A fitted model's guesses for materials that may not exist (not simulated directly)

* C6H8Ag5N3O11S2 [C2/m, #12], (001) surface, from the bulk band edges: ML-r²SCAN+rVV10 IP 5.42 eV
* Ti2Sc2O7 [C2/m, #12], (20-1) surface, from the bulk band edges: ML-DFT-HSE06 IP 8.58 eV
* GaCl3O9 [P63, #173], (11-20) surface, from the bulk band edges: ML-DFT-r2SCAN IP 9.07 eV
* CrSnSbO6 [P-31c], (10-12) surface, from the bulk band edges: ML-DFT-HSE06 IP 8.27 eV
* Ga2InBiS6 [C2/c, #15], (110) surface, from the bulk band edges: ML-r²SCAN+rVV10 IP 6.39 eV
* ZnO6F2 [C2/m], (010) surface, from the bulk band edges: ML-DFT-HSE06 IP 8.15 eV
* ZnSnN2 (zinc tin nitride) [P21/c, #14], (001) surface, from the bulk band edges: ML-DFT-HSE06 IP 6.01 eV
* Ac3AsSe3 [R3c, #161], (11-23) surface, from the bulk band edges: ML-DFT-HSE06 IP 4.60 eV
* BaCaHf2S2O4 [P-1], (1-11) surface, from the bulk band edges: ML-DFT-r2SCAN IP 5.51 eV
* CaBr2 (calcium dibromide) [P42/mnm, #136], (101) surface, from the bulk band edges: ML-DFT-HSE06 IP 7.78 eV
* Ta2Zn3O8 [C2/c, #15], (110) surface, from the bulk band edges: ML-DFT-r2SCAN IP 7.76 eV
* ZnLu2F8 [C2/c, #15], (100) surface, from the bulk band edges: ML-r²SCAN+rVV10 IP 9.46 eV
* NiNaF4 [P21/c, #14], (011) surface, from the bulk band edges: ML-r²SCAN+U IP 8.93 eV
* Sb4Cl13F7 [P1, #1], (012) surface, from the bulk band edges: ML-DFT-r2SCAN IP 8.55 eV
* CaSiO3 [R-3], (01-12) surface, from the bulk band edges: ML-r²SCAN+U IP 5.83 eV
* ordered Hg0.75Mg0.25S [P-43m, #215], (110) surface, from the bulk band edges: ML-DFT-HSE06 IP 6.52 eV